Estimated by a model fitted to DFT

{"compound": "film of 4H SiC(11-20) on orthorhombic Ta₃N₅(110)", "method": "ML-r²SCAN+rVV10", "work of interfacial separation [J m⁻²]": 2.12}
{"compound": "film of hexagonal Ru(10-10) on orthorhombic YGe(111)", "method": "ML-r²SCAN+rVV10", "work of interfacial separation [J m⁻²]": 3.64}
{"compound": "film of delafossite PtCoO₂(0001) on hexagonal LaCu₂(10-11)", "method": "ML-r²SCAN+rVV10", "work of interfacial separation [J m⁻²]": 4.61}
{"compound": "film of cubic LaPt₂(110) on monoclinic Cu₂SiSe₃(010)", "method": "ML-r²SCAN+rVV10", "remark": "this method failed a lab check: work of separation", "work of interfacial separation [J m⁻²]": 2.13}
{"compound": "film of cubic ScAl₃(111) on monoclinic As₂Te₃(100)", "method": "ML-r²SCAN+rVV10", "remark": "this method failed a lab check: work of separation", "work of interfacial separation [J m⁻²]": 1.06}
{"compound": "Fd-3m LaRu2(100) on P4/mmm MnIr(112)", "method": "ML-r²SCAN+rVV10", "work of interfacial separation [J m⁻²]": 4.2}
{"compound": "film of hexagonal Co(0001) on rhombohedral B₁₃C₂(0001)", "method": "ML-r²SCAN+rVV10", "work of interfacial separation [J m⁻²]": 4.12}
{"compound": "film of hexagonal HfB₂(11-20) on fergusonite NdNbO₄(010)", "method": "ML-r²SCAN+rVV10", "remark": "this method failed a lab check: work of separation", "work of interfacial separation [J m⁻²]": 1.83}
{"compound": "P63/mmc NiSb(10-10) on I4/mcm CoSn2(101)", "method": "ML-r²SCAN+rVV10", "work of interfacial separation [J m⁻²]": 1.28}
{"compound": "film of cubic Cs₂PtCl₆(111) on trigonal SrMg₂N₂(0001)", "method": "ML-r²SCAN+rVV10", "work of interfacial separation [J m⁻²]": 0.59}
{"compound": "film of hexagonal PtSb(10-10) on hexagonal Co(0001)", "method": "ML-r²SCAN+rVV10", "work of interfacial separation [J m⁻²]": 2.21}
{"compound": "BaO-terminated BaZrO₃(001) (cubic perovskite type) covered by Cu(001)", "method": "ML-r²SCAN+rVV10", "remark": "this method failed a lab check: a work of adhesion's change between two substrates", "work of separation (WoS) [J m⁻²]": 0.81}
{"compound": "film of cubic InAs(110) on orthorhombic BaCeO₃(010)", "method": "ML-r²SCAN+rVV10", "work of interfacial separation [J m⁻²]": 0.71}
{"compound": "film of hexagonal Zr(0001) on tetragonal Hf₂Ge(101)", "method": "ML-r²SCAN+rVV10", "work of interfacial separation [J m⁻²]": 3.44}
{"compound": "C2/m CoGe(110) on Fm-3m Pt(100)", "method": "ML-r²SCAN+rVV10", "work of interfacial separation [J m⁻²]": 4.07}
{"compound": "Fm-3m ScS(100) on P63/mmc Ta3AlC2(0001)", "method": "ML-r²SCAN+rVV10", "work of interfacial separation [J m⁻²]": 2.33}
{"compound": "YF₃(111) (β-YF3 type) covered by Ti(0001)", "method": "ML-r²SCAN+rVV10", "remark": "this method failed a lab check: a work of adhesion's change between two substrates", "work of separation (WoS) [J m⁻²]": 1.34}
{"compound": "Fm-3m NbN(100) on R-3m RbNdS2(10-11)", "method": "ML-r²SCAN+rVV10", "remark": "this method failed a lab check: work of separation", "work of interfacial separation [J m⁻²]": 0.47}
{"compound": "film of tetragonal PbTiO₃(100) on cubic AlAs(100)", "method": "ML-r²SCAN+rVV10", "work of interfacial separation [J m⁻²]": 1.86}
{"compound": "P4/mmm BaNb4O6(001) on Pm-3n Nb3Au(100)", "method": "ML-r²SCAN+rVV10", "work of interfacial separation [J m⁻²]": 2.06}
{"compound": "film of cubic SrMg(100) on hexagonal WN(10-10)", "method": "ML-r²SCAN+rVV10", "work of interfacial separation [J m⁻²]": 2.18}
{"compound": "film of cubic LaMg(110) on tetragonal ZnF₂(100)", "method": "ML-r²SCAN+rVV10", "remark": "this method failed a lab check: work of separation", "work of interfacial separation [J m⁻²]": 2.62}
{"compound": "Pm-3m LiTl(100) on P3121 AlPO4(0001)", "method": "ML-r²SCAN+rVV10", "remark": "this method failed a lab check: work of separation", "work of interfacial separation [J m⁻²]": 1.84}
{"compound": "Cmcm LaRh(010) on Pnma ZrPtGe(001)", "method": "ML-r²SCAN+rVV10", "work of interfacial separation [J m⁻²]": 2.53}